Source of all values: a machine-learned model estimating the named method's output, not calculations or measurements. Some random noise has been added.

Method: ML-r2SCAN; property: bulk-to-interface transfer energy (dopant energy at the best interface site minus that in the semiconductor); structure: substitutional Se at the interface between Yb and Ge(110) (remark: an idealized interface); value: about -4.1 eV.
In the case of Cu3Au(111) on Co-ended FeSi-type CoSi(111) with N at a coverage of 0.81 ML between them (remark: this method has passed no lab check, and failed one on pairs that react), the work of separation from ML-r2SCAN+rVV10 is 1.4 J/m2.
Note on substitutional As placed at the RhSi-on-SiGe(001) interface (remark: an idealized interface): bulk-to-interface segregation energy with ML-r2SCAN is -0.7 eV.
According to ML-r2SCAN+rVV10, the work of separation (relaxed, with the impurity staying on whichever surface gives the lower energy) for the interface between Ag(111) and TiSi2(001) (C49 structure) containing 2.8 F atoms per square nanometre (remark: this method has passed no lab check, and failed one on pairs that react) equals 1.3 J/m².
